# ML estimates for known or invented materials (not simulated directly)

[ML-r2SCAN with HSE06 band edges] ScYS3 (R-3c), S-site vacancy (remark: further charges may be stable): (0/-1) CTL above the VBM = 2.87 eV
[ML-HSE06] BaZn2(PO4)2 (P21/c), N on O's site (remark: further charges may be stable): (0/-1) CTL above the VBM = 2.87 eV
[ML-r2SCAN with HSE06 band edges] ordered BiIn0.5Ga0.5O3 (P21/c), substitutional N impurity at the O site (remark: further charges may be stable): (0/-1) CTL above the VBM = 0.92 eV
[ML-HSE06] GeTeSe (I41/a), N on Se's site (remark: further charges may be stable): (0/-1) CTL above the VBM = 0.42 eV
[ML-HSE06] La3Au3Bi4 (I-43d), substitutional Mg impurity at the La site (remark: further charges may be stable): (0/-1) CTL above the VBM = 0.00 eV
[ML-DD-RSH-CAM] In5ScN6 (C2/m), substitutional Mg impurity at the Sc site (remark: further charges may be stable): (0/-1) CTL above the VBM = 0.02 eV
[ML-DD-RSH-CAM] Cu2ZnSiTe4 (I-42m), substitutional N impurity at the Te site (remark: further charges may be stable): (0/-1) CTL above the VBM = 0.02 eV
[ML-r2SCAN with HSE06 band edges] AgHF2 (I4/mcm), interstitial F (remark: further charges may be stable): (0/-1) CTL above the VBM = 1.26 eV
[ML-DD-RSH-CAM] MgP2 (P43212), substitutional Se impurity at the P site (remark: further charges may be stable): (0/-1) CTL above the VBM = 1.89 eV
[ML-DD-RSH-CAM] PbBe15O16 (P3), F on O's site (remark: further charges may be stable): (0/-1) CTL above the VBM = 5.93 eV
[ML-HSE06] CZrO4 (P21), C-site vacancy (remark: further charges may be stable): (0/-1) CTL above the VBM = 2.55 eV
[ML-HSE06] RaAg2GeS4 (I-42m), Ag-on-Ge antisite defect (remark: further charges may be stable): (0/-1) CTL above the VBM = 0.22 eV
[ML-r2SCAN with HSE06 band edges] Nb2Rh2GaSb (I-42d), Nb-site vacancy (remark: further charges may be stable): (0/-1) CTL above the VBM = 0.53 eV
[ML-r2SCAN with HSE06 band edges] ZnTiNb2O8 (Cm), N on O's site (remark: further charges may be stable): (0/-1) CTL above the VBM = 1.51 eV
[ML-DD-RSH-CAM] Sr2SnO4 (I4/mmm), substitutional Na impurity at the Sr site (remark: further charges may be stable): (0/-1) CTL above the VBM = 2.12 eV
[ML-r2SCAN with HSE06 band edges] CaSnN2 (Pna21), Sn-on-N antisite defect (remark: further charges may be stable): (0/-1) CTL above the VBM = 1.93 eV